crystal, theory, remark, result
R-3m Sb2Te2Se(0001)/F-43m BeSe(110) heterostructure, ML-r2SCAN+rVV10 with HSE06 band edges, -, ΔEv (Sb2Te2Se relative to BeSe) 1.69 eV
"Fd-3m Lu2Ti2O7(100)/P42/mnm SnO2(100) heterostructure, coincidence cell 2", ML-r2SCAN+rVV10 with HSE06 band edges, -, ΔEv (Lu2Ti2O7 relative to SnO2) 0.68 eV
"F-43m GaAs(100) on Pcca BiGaO3(100), fit 2", ML-r2SCAN+rVV10 with HSE06 band edges, -, ΔEv (GaAs relative to BiGaO3) 2.24 eV
Fm-3m NaBr(100) on Cmc21 Al4CO4(110), ML-r2SCAN+rVV10 with HSE06 band edges, -, ΔEv (NaBr relative to Al4CO4) -0.53 eV
"Pna21 ZnGeN2(010)/F-43m BAs(111)A heterostructure, coincidence cell 2", ML-r2SCAN+rVV10 with HSE06 band edges, -, ΔEv (ZnGeN2 relative to BAs) -1.97 eV
P42/mnm MgF2(100)/P4/nmm BaHBr(001) heterostructure, ML-r2SCAN+rVV10 with HSE06 band edges, -, ΔEv (MgF2 relative to BaHBr) -4.99 eV
Pm-3m SrTiO3(100)/P21/m V2O5(001) heterostructure, ML-r2SCAN+rVV10 with HSE06 band edges, -, ΔEv (SrTiO3 relative to V2O5) 1.88 eV
Ia-3 In2O3(100)/I-4 ZnIn2Se4(100) heterostructure, ML-r2SCAN+rVV10 with HSE06 band edges, -, ΔEv (In2O3 relative to ZnIn2Se4) -1.70 eV
P42/mnm MgF2(100)/Pm-3m LaAlO3(110) heterostructure, ML-r2SCAN+rVV10 with HSE06 band edges, -, ΔEv (MgF2 relative to LaAlO3) -3.20 eV
P2/c Lu2WO6(100)/I41/amd ZrSiO4(100) heterostructure, ML-r2SCAN+rVV10 with HSE06 band edges, -, ΔEv (Lu2WO6 relative to ZrSiO4) 0.20 eV
Pm-3m SrTiO3(100) on R-3m GeSb2Te4(0001), ML-r2SCAN+rVV10 with HSE06 band edges, -, ΔEv (SrTiO3 relative to GeSb2Te4) -1.89 eV
Pnnm RuSb2(010)/Pmc21 InGaN2(010) [wurtzite (10-10)] heterostructure, ML-r2SCAN+rVV10 with HSE06 band edges, -, ΔEv (RuSb2 relative to InGaN2) 1.02 eV
P31c Si3N4(10-10) on I41/a ZrGeO4(112), ML-r2SCAN+rVV10 with HSE06 band edges, -, ΔEv (Si3N4 relative to ZrGeO4) 2.12 eV
P42/mnm CoF2(100)/I-42d CuAlS2(110) heterostructure, ML-r2SCAN+rVV10 with HSE06 band edges, -, ΔEv (CoF2 relative to CuAlS2) -1.96 eV
I4/mmm KAgO(101)/Fm-3m HfO2(111) heterostructure, ML-r2SCAN+rVV10 with HSE06 band edges, -, ΔEv (KAgO relative to HfO2) 2.23 eV
Fm-3m LiCl(100)/Cmcm InVO4(010) heterostructure, ML-r2SCAN+rVV10 with HSE06 band edges, -, ΔEv (LiCl relative to InVO4) 1.03 eV
P41212 TeO2(101) on P21/c La2SiO5(010), ML-r2SCAN+rVV10 with HSE06 band edges, -, ΔEv (TeO2 relative to La2SiO5) 0.13 eV
F-43m InSb(111)A/Pnma Sr2Ge(100) heterostructure, ML-r2SCAN+rVV10 with HSE06 band edges, -, ΔEv (InSb relative to Sr2Ge) 0.06 eV
P21/c Ag2SiS3(001)/F-43m InP(100) heterostructure, ML-r2SCAN+rVV10 with HSE06 band edges, -, ΔEv (Ag2SiS3 relative to InP) -0.83 eV
F-43m AlP(110)/P42/mnm SnO2(100) heterostructure, ML-r2SCAN+rVV10 with HSE06 band edges, -, ΔEv (AlP relative to SnO2) 2.45 eV
P63mc CdS(10-10)/F-43m InAs(100) heterostructure, ML-r2SCAN+rVV10 with HSE06 band edges, -, ΔEv (CdS relative to InAs) -1.27 eV
Pnma LaInO3(001) on Fm-3m SrO(100), ML-r2SCAN+rVV10 with HSE06 band edges, -, ΔEv (LaInO3 relative to SrO) -0.30 eV
Pcca BiGaO3(001) on I4/mmm Ba2ZnN2(001), ML-r2SCAN+rVV10 with HSE06 band edges, -, ΔEv (BiGaO3 relative to Ba2ZnN2) -2.56 eV
C2/m Al2O3(100) on P21/c La2Si2O7(001), ML-r2SCAN+rVV10 with HSE06 band edges, -, ΔEv (Al2O3 relative to La2Si2O7) 0.24 eV
P63mc GaN(11-20)/P4/nmm CaHCl(001) heterostructure, ML-r2SCAN+rVV10 with HSE06 band edges, -, ΔEv (GaN relative to CaHCl) 1.12 eV
Cmcm MgTi2O5(110) on R-3m Sr3V2O8(0001), ML-r2SCAN+rVV10 with HSE06 band edges, -, ΔEv (MgTi2O5 relative to Sr3V2O8) 0.05 eV
R-3m RbHoSe2(10-11) on P4/nmm BaHCl(001), ML-r2SCAN+rVV10 with HSE06 band edges, 4f levels left out, ΔEv (RbHoSe2 relative to BaHCl) 1.03 eV
Fd-3m La2Zr2O7(110)/I-42d CuAlS2(101) heterostructure, ML-r2SCAN+rVV10 with HSE06 band edges, -, ΔEv (La2Zr2O7 relative to CuAlS2) -1.89 eV
Pnma Sb2Se3(100)/Fddd RuAl2(001) heterostructure, ML-r2SCAN+rVV10 with HSE06 band edges, -, ΔEv (Sb2Se3 relative to RuAl2) -1.09 eV
"I4/mmm SnF4(001)/Pm-3m BaSnO3(110) heterostructure, coincidence cell 2", ML-r2SCAN+rVV10 with HSE06 band edges, -, ΔEv (SnF4 relative to BaSnO3) -3.56 eV
P-3m1 MgBr2(0001)/F-43m GaP(110) heterostructure, ML-r2SCAN+rVV10 with HSE06 band edges, -, ΔEv (MgBr2 relative to GaP) -2.25 eV
"Fm-3m PbS(100)/F-43m GaSb(100) heterostructure, coincidence cell 2", ML-r2SCAN+rVV10 with HSE06 band edges, -, ΔEv (PbS relative to GaSb) -0.73 eV